Estimated by a model fitted to DFT

NdAlO₃ (112̄0) (R3̄c) on HfO₂ (110) (Pca2₁) by surrogate r2SCAN+rVV10 -> ideal work of separation 2.5 J m-2
CrB (111) (Cmcm) on CdF₂ (111) (Fm3̄m) by surrogate r2SCAN+rVV10 (remark: this method failed a lab check: work of separation) -> ideal work of separation 0.9 J m-2
CrB₄ (100) (Pnnm) on InAs (110) (F4̄3m) by surrogate r2SCAN+rVV10 (remark: this method failed a lab check: work of separation) -> ideal work of separation 2.2 J m-2
CaAg (010) (Cmcm) on AlN (101̄0) (P6₃mc) by surrogate r2SCAN+rVV10 (remark: this method failed a lab check: work of separation) -> ideal work of separation 1.7 J m-2